All results below come from a machine-learned surrogate that estimates what the named method would give; none is a calculation or measurement. Some random noise has been added.

Question: For Ta at an interstitial site at the boundary between Si(110) and a film of Cu (remark: an idealized interface), what is the interfacial segregation energy (energy at the preferred interface site, taking the semiconductor interior as zero) in ML-r2SCAN? Answer: -1.8 eV.
ML-r2SCAN | Si-ended 312 MAX-type Ti3SiC2(0001) coated with Sn(100), with P at a dose of 1.0e15 cm^-2 at the boundary (remark: not checked against measurements) | relaxed work of separation (cost per unit area of detaching the film, with the impurity on the more favourable face) | 0.28 J/m2
For the binding energy of the added interstitial of a single Be2V defect in Ge (Fd-3m) after capturing N at an interstitial site (remark: all defects neutral), ML-HSE06 yields about 4.3 eV.
The ML-HSE06 prediction for the defect binding energy (pair and separate parts all uncharged, positive means bound) of 3C-SiC with S at an interstitial site sitting right next to one Sr atom in place of a host Si atom is 1.6 eV.
What does ML-HSE06 give for the binding energy (cost of moving the two defects far apart, all species neutral) of C substituting for Mo adjacent to one O atom adsorbed on the sheet in monolayer MoTe2? 1.9 eV.
The table lists the ML-HSE06 binding energy (separated minus paired, all defects neutral) for a complex of an extra Zr atom between lattice sites and Li on the Ge sublattice at nearest-neighbour separation in SiGe, ordered as zinc blende (the real alloy is random) as 3.0 eV.
The ML-HSE06 prediction for the association energy (energy released on pairing, with all species neutral) of the 1NN complex of Br substituting for Si with B on the Si sublattice in SiGe, ordered as zinc blende (the real alloy is random) is 1.88 eV.
Applied to W occupying one La site with the Sc_i defect as its nearest neighbour in hexagonal La2O3, ML-HSE06 gives the binding energy (drop in energy from two distant neutral defects to one neutral pair) as 1.6 eV.
System: S on the O sublattice immediately neighbouring Sn occupying one Ge site in GeO2 (P42/mnm) (remark: all defects neutral); functional: ML-HSE06; defect-defect binding energy: about 0.1 eV.
Here the defect-pair binding energy (all species neutral, positive for attraction) for the 1NN complex of an interstitial Pd atom with Nb on the La sublattice in LaAlO3 is given by ML-HSE06 as 3.1 eV.
The ML-r2SCAN number for the segregation energy (minimum dopant energy over interface sites minus its energy within the semiconductor) of the N interstitial at an interface site in the TiSi/SiGe(001) stack (remark: an idealized interface) is about -1.9 eV.
For the nearest-neighbour configuration of a single Zn interstitial and Cu at an interstitial site in SnO2 (P42/mnm), ML-HSE06 gives the binding energy (neutral pair relative to its separate neutral parts, positive if bound) as 0.25 eV.
The ML-r2SCAN+rVV10 functional places the work of separation (relaxed separated slabs minus the joined interface, per unit area, with the impurity on its preferred side) for the NiAl(110)-on-anti-rutile-type Ti2N(110) interface carrying 4.8e14 Cr atoms per square centimetre (remark: this method has passed no lab check, and failed one on pairs that react) at 3.80 J/m2.
If you need the pairing energy (isolated neutral defects minus neutral pair, positive if bound) for the 1NN complex of interstitial Ag with interstitial Ti in Si, ML-HSE06 gives 0.7 eV.
ML-HSE06 | the complex formed when an interstitial Mn atom joins a vacancy with four P on neighbouring lattice sites in silicon (remark: all defects neutral) | stepwise interstitial binding energy | 2.3 eV
